# Approximate values from a learned model for materials that may not exist (not simulated directly)

Crystal	Space group	Method	Result
Y3Mg2RhIr2Sn	Amm2, No. 38	ML-r2SCAN meta-GGA	reflectance at 633 nm 53.4 %
CuU3Bi6	P6_3/mcm, No. 193	ML-r2SCAN meta-GGA	cell volume per atom 28.9 Å³ per atom
La2Rh	Pnma, No. 62	ML-r2SCAN meta-GGA	reflectance at 450 nm 47.8 %
hexagonal CdS(0001)A/Pt6Si5(001)	-	ML-r2SCAN+rVV10	minimum distance across the interface d_min 2.24 Å
MgTiGa2Co8	Cmm2, No. 35	ML-r2SCAN meta-GGA	lowest plasmon frequency 15.9 eV
Ho2Hf2Sn	C2/c	ML-r2SCAN meta-GGA	E_form (SOC) -0.31 eV atom⁻¹
Ba3P2Ir2F10	C222, No. 21	ML-r2SCAN meta-GGA	predicted dE_g/d ln V -0.49 eV
MgPt2Si2	P4/nmm, No. 129	ML-r2SCAN meta-GGA	absorptive part of the interband relative permittivity at 1 eV 31.4
Ca4CdIr3O12	R-3m	ML-r2SCAN meta-GGA	spin-wave bandwidth 198 meV
MgAg2Pd2	C2/m, No. 12	ML-r2SCAN meta-GGA	E_form (SOC) -0.31 eV atom⁻¹
YCr2VO6	R3	ML-r2SCAN+U shifted to the HSE06 gap	photon energy at which the direct absorption coefficient reaches 10 μm⁻¹ 3.94 eV
TiTe2	Pca21	ML-r2SCAN meta-GGA	maximum phonon frequency 258 1/cm